Estimates for ideal, clean interfaces

Sr(0001) covered by VRh$_3$(110) was studied in ML-estimated r2SCAN+rVV10, where its work of separation equals 2.84 J/m².
Within ML-estimated r2SCAN+rVV10, Ti$_5$Si$_3$(10$\bar{1}$0) covered by Ni$_3$Ge(100) is found to have a work of separation of 5.71 J/m².
Within ML-estimated r2SCAN+rVV10, Pm-3m HoHg(100) on I41/a BaWO4(001) (remark: this method failed a lab check: work of separation) is found to have a work of separation of 1.61 J/m².
Within ML-estimated r2SCAN+rVV10, CuAu$_3$(111) covered by NbPd$_3$(112) is found to have a work of separation of 3.46 J/m².
R3m BaTiO3(11-20) on R-3m Sr2NI(0001) was studied in ML-estimated r2SCAN+rVV10, where its work of separation equals 0.27 J/m².
LaPb$_3$(100) covered by A15 W(110) was studied in ML-estimated r2SCAN+rVV10, where its work of separation equals 2.79 J/m².
Within ML-estimated r2SCAN+rVV10, Tl(0001) covered by TaRu(111) is found to have a work of separation of 2.3 J/m².
Ca$_3$BiN(100) covered by NaH(100) was studied in ML-estimated r2SCAN+rVV10, where its work of separation equals 0.48 J/m².
BeO(11$\bar{2}$0) covered by TmIn$_3$(110) was studied in ML-estimated r2SCAN+rVV10 (remark: this method failed a lab check: work of separation), where its work of separation equals 0.77 J/m².
Within ML-estimated r2SCAN+rVV10, TiSe(10$\bar{1}$0) covered by TiN(100) is found to have a work of separation of 0.7 J/m².
Within ML-estimated r2SCAN+rVV10, Cmcm V2B3(111) on P6/mmm LaCu2(0001) is found to have a work of separation of 3.12 J/m².
R-3c AlF3(11-20) on R-3m TlSbTe2(0001) was studied in ML-estimated r2SCAN+rVV10, where its work of separation equals 0.25 J/m².
Nb$_5$Se$_4$(100) covered by SiTe$_2$(0001) was studied in ML-estimated r2SCAN+rVV10, where its work of separation equals 0.37 J/m².
monoclinic MoO$_2$(100) covered by YZn(100) was studied in ML-estimated r2SCAN+rVV10, where its work of separation equals 3.12 J/m².
Within ML-estimated r2SCAN+rVV10, Sr$_3$SiO(100) covered by Sr$_2$SnS$_4$(100) is found to have a work of separation of 1.52 J/m².
Within ML-estimated r2SCAN+rVV10, Ta(110) on top of MnP-structured PtSi(111) (remark: this method has passed no lab check, and failed one on pairs that react) is found to have a work of separation of 4 J/m².
BaTe$_2$(112) covered by TiS$_3$(001) was studied in ML-estimated r2SCAN+rVV10, where its work of separation equals 0.37 J/m².
Nb$_4$N$_5$(001) covered by TaNi$_3$(010) was studied in ML-estimated r2SCAN+rVV10, where its work of separation equals 4.23 J/m².
Within ML-estimated r2SCAN+rVV10, MoSe$_2$(0001) covered by TiAl(110) (remark: this method failed a lab check: work of separation) is found to have a work of separation of 0.87 J/m².
Pb(111) covered by SrNbO$_3$(010) was studied in ML-estimated r2SCAN+rVV10, where its work of separation equals 0.99 J/m².
Within ML-estimated r2SCAN+rVV10, K(110) on top of rock salt-structured VC(110) (remark: this method has passed no lab check, and failed one on pairs that react) is found to have a work of separation of 1.33 J/m².
Within ML-estimated r2SCAN+rVV10, Ge(110) covered by YPt$_3$(100) (remark: this method failed a lab check: work of separation) is found to have a work of separation of 3.83 J/m².
NaRhO$_2$(0001) covered by MgSe(100) was studied in ML-estimated r2SCAN+rVV10, where its work of separation equals 0.61 J/m².
Pd$_3$P$_2$S$_8$(0001) covered by PtS(100) was studied in ML-estimated r2SCAN+rVV10, where its work of separation equals 0.56 J/m².